Estimates, from a fitted model

For each compound: ML-estimated bulk modulus [GPa]; ML-estimated Debye temperature [K]; ML-estimated formation enthalpy [eV/atom]
Fe$_{0.998}$Cu$_{0.002}$CS$_3$: 39.4, 297, -0.23
In7Fe3: 80, 263, 0.00
Fe2 Ge1 O7 Zn2: 180, 529, -1.82
O5 P8 Sc1: 32.1, 373, -1.31
Au7 Sb4 Tb3 (C2/m): 93, 162, -0.66
As1 Cr2 S4: 53, 330, -0.67
Be1 O3 Si1: 126, 849, -3.12
C2 Cu1 Ni1 O6: 104, 513, -1.37